Estimates for ideal, clean interfaces

Q: What does ML-predicted r²SCAN+rVV10 give for the hexagonal MgB<sub>2</sub>(10-10)/orthorhombic Ag<sub>3</sub>Sn(001) interface?
A: The work of separation is 1.7 J/m².

Task: estimate the ML-predicted r²SCAN+rVV10 result for Rh(001) on Al-ended Nb2AlC(0001) (211 MAX structure) (remark: this method has passed no lab check, and failed one on pairs that react).
Answer: work of separation 5.8 J/m²

Task: estimate the ML-predicted r²SCAN+rVV10 result for the cubic TmAu(100)/trigonal Ti<sub>2</sub>O(01-11) interface.
Answer: work of separation 2.8 J/m²

Q: What does ML-predicted r²SCAN+rVV10 give for I41md NbAs(001) on P213 ZrOS(100) (remark: this method failed a lab check: work of separation)?
A: The work of separation is 2.3 J/m².

Q: What does ML-predicted r²SCAN+rVV10 give for the hexagonal Ru(10-11)/hexagonal V<sub>2</sub>AlC(0001) interface?
A: The work of separation is 6.3 J/m².

Task: estimate the ML-predicted r²SCAN+rVV10 result for Hf(0001) on top of B-terminated YB<sub>2</sub>(0001) (aluminium diboride structure) (remark: this method has passed no lab check, and failed one on pairs that react).
Answer: work of separation 7.6 J/m²

Q: What does ML-predicted r²SCAN+rVV10 give for the hexagonal Zr(0001)/hexagonal Nb<sub>4</sub>AlC<sub>3</sub>(0001) interface?
A: The work of separation is 4.5 J/m².

Task: estimate the ML-predicted r²SCAN+rVV10 result for Ba(110) on top of Ti-terminated Ti<sub>2</sub>SC(0001) (211 MAX structure) (remark: this method has passed no lab check, and failed one on pairs that react).
Answer: work of separation 1.7 J/m²

Q: What does ML-predicted r²SCAN+rVV10 give for the tetragonal Zr<sub>2</sub>Si(101)/tetragonal CdSiAs<sub>2</sub>(110) interface (remark: this method failed a lab check: work of separation)?
A: The work of separation is 2.4 J/m².

Q: What does ML-predicted r²SCAN+rVV10 give for the tetragonal ScPO<sub>4</sub>(110)/monoclinic MgV<sub>2</sub>O<sub>6</sub>(001) interface?
A: The work of separation is 1.1 J/m².

Q: What does ML-predicted r²SCAN+rVV10 give for P63/mmc Ti3AlC2(0001) on Fm-3m Pt(111)?
A: The work of separation is 6 J/m².

Task: estimate the ML-predicted r²SCAN+rVV10 result for P3121 IrGe4(0001) on Fm-3m Rb2PbCl6(111) (remark: this method failed a lab check: work of separation).
Answer: work of separation 1.3 J/m²